# Neural-network predictions for real and hypothetical materials

With ML-HSE06, we obtain for MgMnGe2Te2S2 (R-3m) a predicted band gap of 1.0 eV.

With ML-r2SCAN, we obtain for a-SiO2/(Gd,Zr)O_x/a-HfO2 (Gd:Zr = 75:25 in the interlayer) (remark: a learned potential made the glass; this method failed a lab check; the HfO2 is largely crystalline) a V_t shift of -0.35 V.

With ML-r2SCAN, we obtain for Ni7Ga2Al7B4 (Fmm2, orthorhombic) a Drude plasma energy ħΩ_p of 3.5 eV.

Calculations on a film of Al3Sc(111) on TiO2(110) (brookite type) with ML-r2SCAN+rVV10 with HSE06 band edges yield a Φ_Bn of 0.3 eV.

With ML-r2SCAN, we obtain for Pb2ThO4 (R-3m) a modulus of rigidity (G) of 15 GPa.

Calculations on the monoclinic HfSe3(101)/rhombohedral RbLaO2(10-14) interface with ML-r2SCAN+rVV10 (remark: this method failed a lab check) yield an ideal work of separation (W_sep) of 0.5 J/m^2.

Calculations on TaScGe (Pmmn, orthorhombic) with ML-r2SCAN yield a Drude plasma energy ħΩ_p of 3.3 eV.

With ML-r2SCAN+rVV10, we obtain for the hexagonal CdS(10-10)/tetragonal RuO2(100) interface (remark: this method failed a lab check) an ideal work of separation (W_sep) of 0.8 J/m^2.

Calculations on amorphous Si81P19 (at.%) with ML-r2SCAN (remark: a learned potential made the glass; the modulus is about 15% above a fully relaxed glass's) yield an elastic modulus of 90 GPa.

With ML-r2SCAN+U, we obtain for the neutral Te vacancy in V5Pb5Te14 (C2/m, monoclinic) (under tellurium-rich conditions) a defect formation energy of 1.0 eV.

Calculations on the Al–Mg exchange defect in TiAl2MgO6 (P-3m1, trigonal) (charge: 0) with ML-r2SCAN yield an E_f (close antisite pair) of 1.0 eV.

Calculations on cubic GaP(110) with a trigonal SnS2(0001) overlayer with ML-r2SCAN+rVV10 with HSE06 band edges yield a valence-band offset (film minus the substrate) of -1.4 eV.

With ML-r2SCAN+rVV10, we obtain for amorphous (ZrO2)0.58(HfO2)0.25(TiO2)0.17 (remark: a learned potential made the glass) an elastic modulus of 140 GPa.

With ML-r2SCAN+rVV10, we obtain for a film of AgMg(110) on rutile-structured ZnF2(100) (remark: this method failed a lab check) a separation work of 1.3 J/m^2.

With ML-r2SCAN, we obtain for the (001) face of AuNi9Fe2Nb2Y (I4/mmm, tetragonal) a specific surface energy of 1.8 J/m^2.

Calculations on the tetragonal Hf2Si(101)/trigonal SrMg2As2(0001) interface, coincidence cell 2 with ML-r2SCAN+rVV10 (remark: this method failed a lab check) yield an ideal work of separation (W_sep) of 1.6 J/m^2.